Neural-network predictions for possibly hypothetical materials:

Task: estimate the ML-r2SCAN+rVV10 with HSE06 band edges result for a film of GeSe(001) (Pnma) on C(110) (Fd-3m).
Answer: VBO (GeSe − C) 0.81 eV

Q: What does an ML model of the study of adsorption in HSE06 (starting from r2SCAN's structures) give for the (110) surface of Cu2PdSn (Fm-3m)?
A: The DFT-HSE06 adsorption energy of atomic oxygen is 1.17 eV.

Q: What does ML-r2SCAN+rVV10 with HSE06 band edges give for As_S in monoclinic InSiS₃ (#12) (optimal growth conditions for forming the defect) (remark: further charges may be stable)?
A: The ΔHf (EF = E_VBM + Eg/2) is 0.86 eV.

Q: What does ML-r2SCAN give for Ca2GaVO6 (P21/c)?
A: The formation energy per atom is -2.80 eV atom⁻¹.

Task: estimate the ML-r2SCAN+rVV10 with HSE06 band edges result for Cmce Ga(111) on Pbca ZnAs(100) (remark: this method failed a lab check).
Answer: electron Schottky barrier 0.86 eV

Task: estimate the ML-r2SCAN+rVV10 result for amorphous Al46Zr43H11 oxide (remark: a learned potential made the glass).
Answer: mass density ρm 4.37 g/cm^3

Q: What does ML-r2SCAN+rVV10 give for the HfO₂(001) (P4₂/nmc)/BaZnOS(010) (Cmcm) interface (remark: this method failed a lab check)?
A: The work per unit area to separate the interface into two free surfaces is 0.74 J m-2.

Q: What does an ML model of a dielectric-dependent hybrid+SOC give for Ba₀.₅Sr₀.₅TiO₃/SrZr₀.₅Ge₀.₅O₃ grown on SrTiO₃(001) (remark: this method failed a lab check)?
A: The VBO (Ba₀.₅Sr₀.₅TiO₃ − SrZr₀.₅Ge₀.₅O₃) is 0.81 eV.